Estimated by a model fitted to DFT

surrogate r2SCAN+rVV10 run on Na(110)/Pd4S(110) interface finished: work of separation = 1.88 J/m²
surrogate r2SCAN+rVV10 run on Pt2Si3(0001)/Si(110) interface (remark: this method failed a lab check: work of separation) finished: work of separation = 2.54 J/m²
surrogate r2SCAN+rVV10 run on HfC(001)/Ir(111) interface (remark: this method has passed no lab check, and failed one on pairs that react) finished: work of separation = 3.65 J/m²
surrogate r2SCAN+rVV10 run on MgO(100)/PdP2O6(010) interface finished: work of separation = 0.81 J/m²
surrogate r2SCAN+rVV10 run on Ta(110) on SrMoO4(112) (scheelite structure) (remark: this method failed a lab check: a work of adhesion's change between two substrates) finished: work of separation = 1.9 J/m²
surrogate r2SCAN+rVV10 run on Ti3AlN(111)/ZrSe2(0001) interface (remark: this method failed a lab check: work of separation) finished: work of separation = 1.66 J/m²
surrogate r2SCAN+rVV10 run on TiIr3(100)/Cu2ZnGeSe4(001) interface (remark: this method failed a lab check: work of separation) finished: work of separation = 2.63 J/m²
surrogate r2SCAN+rVV10 run on TiO2(112) (I4_1/amd)/RbTbS2(10-14) interface finished: work of separation = 0.51 J/m²
surrogate r2SCAN+rVV10 run on AlB2(0001)/Pd3S(111) interface finished: work of separation = 4.3 J/m²
surrogate r2SCAN+rVV10 run on ferroelectric orthorhombic ZrO2(100)/BeS(100) interface finished: work of separation = 2.09 J/m²
surrogate r2SCAN+rVV10 run on ScNi2(100)/NbTe4(100) interface finished: work of separation = 2.83 J/m²
surrogate r2SCAN+rVV10 run on ZrTe(10-10)/WSi2(110) interface finished: work of separation = 1.21 J/m²
surrogate r2SCAN+rVV10 run on Sc2C(01-11)/Bi(0001) interface finished: work of separation = 0.94 J/m²
surrogate r2SCAN+rVV10 run on Ti3O(0001)/TaNi2(110) interface finished: work of separation = 4.74 J/m²
surrogate r2SCAN+rVV10 run on CaTiSiO5(100)/CaAgAs(10-10) interface finished: work of separation = 1.02 J/m²
surrogate r2SCAN+rVV10 run on Sr3SnO(100)/TaSb2(10-1) interface finished: work of separation = 1.48 J/m²
surrogate r2SCAN+rVV10 run on Ti2AlN(0001)/YF3(010) interface (remark: this method failed a lab check: work of separation) finished: work of separation = 0.97 J/m²
surrogate r2SCAN+rVV10 run on WO3(010)/Cd(0001) interface (remark: this method failed a lab check: a work of adhesion's change between two substrates) finished: work of separation = 0.49 J/m²
surrogate r2SCAN+rVV10 run on hexagonal Co(10-10)/Ta3N5(001) interface (remark: this method failed a lab check: work of separation) finished: work of separation = 2.44 J/m²
surrogate r2SCAN+rVV10 run on Ti2InN(0001)/Cu3TaSe4(110) interface (remark: this method failed a lab check: work of separation) finished: work of separation = 2.01 J/m²
surrogate r2SCAN+rVV10 run on Ru(10-10)/rhombohedral Al2O3(11-23) interface (remark: this method failed a lab check: work of separation) finished: work of separation = 1.83 J/m²
surrogate r2SCAN+rVV10 run on HfN(100)/Ta2Si(101) interface finished: work of separation = 3.19 J/m²
surrogate r2SCAN+rVV10 run on Cu3Al(021)/B6As(01-12) interface (remark: this method failed a lab check: work of separation) finished: work of separation = 2.66 J/m²
surrogate r2SCAN+rVV10 run on TiRe(100)/CuSe2(010) interface finished: work of separation = 3.62 J/m²
surrogate r2SCAN+rVV10 run on ThRh3(111)/CoAl2O4(111) interface (remark: this method failed a lab check: work of separation) finished: work of separation = 2.47 J/m²
surrogate r2SCAN+rVV10 run on P63/mmc Ti2GaC(0001) on I-42d CuAlS2(103) (remark: this method failed a lab check: work of separation) finished: work of separation = 3.08 J/m²
surrogate r2SCAN+rVV10 run on TiIr3(110)/TbZn(110) interface finished: work of separation = 4.28 J/m²
surrogate r2SCAN+rVV10 run on I4/mmm Pt2Si(101) on P-6m2 ZrTe(10-11) finished: work of separation = 2.9 J/m²
surrogate r2SCAN+rVV10 run on Fm-3m LaSb(100) on P63mc MgTe(10-10) (remark: this method failed a lab check: work of separation) finished: work of separation = 0.52 J/m²
surrogate r2SCAN+rVV10 run on Fd-3m LaMg2(110) on F-43m InAs(110) (remark: this method failed a lab check: work of separation) finished: work of separation = 1.88 J/m²
surrogate r2SCAN+rVV10 run on CuAl2(211)/TbTe(100) interface finished: work of separation = 1.17 J/m²
surrogate r2SCAN+rVV10 run on CoSi2(110)/PrPt2(110) interface finished: work of separation = 3.5 J/m²